Approximate values: calculated results with some random noise added.

What does approximate HSE give for the association energy (energy released on pairing) for neutral pair from neutral constituents of a P substitutional next to an As substitutional (P_{Si}–As_{Si}) in Si? 0.41 eV.
In the case of a N-for-O substitution next to a Li-for-Ga substitution (N_{O}–Li_{Ga}) in monoclinic Ga2O3, the association energy (energy released on pairing) for neutral pair from neutral constituents from approximate HSE is about 2.20 eV.
The short answer is that the approximate HSE association energy (energy released on pairing) for neutral pair from neutral constituents for B on Ga's site next to interstitial Be in wurtzite GaN (P63mc) is 1.6 eV.
For the association energy (energy released on pairing) for neutral pair from neutral constituents of a Ga vacancy next to a Zn-for-Ga substitution (V_{Ga}–Zn_{Ga}) in GaP (remark: Zn_Ga–v_Ga(0) can rearrange into a lower defect; the host may rearrange around Zn_Ga–v_Ga(0); Zn_Ga–v_Ga can rearrange into a lower defect; v_Ga can rearrange into a lower defect), approximate HSE yields 0.46 eV.
We report the approximate HSE association energy (energy released on pairing) for neutral pair from neutral constituents for a Mg-for-Hf substitution next to a La-for-Hf substitution (Mg_{Hf}–La_{Hf}) in HfZrO4 (Pc, No. 7, compositionally ordered alloy) (remark: the host may rearrange around Mg_Hf(0)) as 1.1 eV.
Note on a Sn substitutional next to an Al substitutional (Sn_{Ge}–Al_{Ge}) in Ge: association energy (energy released on pairing) for neutral pair from neutral constituents with approximate HSE is -0.8 eV.
The short answer is that the approximate HSE association energy (energy released on pairing) for neutral pair from neutral constituents for the H interstitial next to a Si-for-In substitution (H_{i}–Si_{In}) in bixbyite In2O3 is about 0.70 eV.
As for Ge on Y's site next to Hf on Y's site in cubic Y2O3 (Ia-3), the association energy (energy released on pairing) for neutral pair from neutral constituents with approximate HSE comes out at 3.10 eV.
The approximate HSE prediction for the association energy (energy released on pairing) for neutral pair from neutral constituents of a Mg-for-Si substitution next to a Hf-for-Si substitution (Mg_{Si}–Hf_{Si}) in β-Si3N4 (P63/m, No. 176) is about 0.19 eV.
The approximate HSE prediction for the association energy (energy released on pairing) for neutral pair from neutral constituents of the H interstitial next to an Al substitutional (H_{i}–Al_{Ge}) in Ge is about 0.98 eV.
For Ga on Si's site next to P on Si's site in diamond cubic Si (Fd-3m), approximate HSE gives the association energy (energy released on pairing) for neutral pair from neutral constituents as 2.23 eV.
If approximate HSE is used for S on N's site next to Ti on Al's site in wurtzite AlN (P63mc), the resulting association energy (energy released on pairing) for neutral pair from neutral constituents is about 2.4 eV.
With approximate HSE, the association energy (energy released on pairing) for neutral pair from neutral constituents for an As vacancy next to a C-for-As substitution (V_{As}–C_{As}) in cubic BAs (F-43m, No. 216) (remark: C_As–v_As(0) can rearrange into a lower defect; v_As(0) can rearrange into a lower defect) is about 2.18 eV.
For an As vacancy next to a Be-for-Al substitution (V_{As}–Be_{Al}) in AlAs, we find the approximate HSE association energy (energy released on pairing) for neutral pair from neutral constituents to be 2.22 eV.
Next is a Sn substitutional next to a N substitutional (Sn_{C}–N_{C}) in cubic diamond (C), where approximate HSE puts the association energy (energy released on pairing) for neutral pair from neutral constituents at 1.91 eV.
For a Ge-for-Ga substitution next to a C-for-Ga substitution (Ge_{Ga}–C_{Ga}) in GaN, the association energy (energy released on pairing) for neutral pair from neutral constituents expected from approximate HSE is about 0.2 eV.
Using approximate HSE, we find that the association energy (energy released on pairing) for neutral pair from neutral constituents for a N-for-O substitution next to a Lu-for-Hf substitution (N_{O}–Lu_{Hf}) in monoclinic HfO2 is about 1.32 eV.
Here the association energy (energy released on pairing) for neutral pair from neutral constituents for a Mo vacancy next to a N-for-S substitution (V_{Mo}–N_{S}) in 2H-MoS2 (remark: N_S–v_Mo can rearrange into a lower defect) is given by approximate HSE as 0.41 eV.
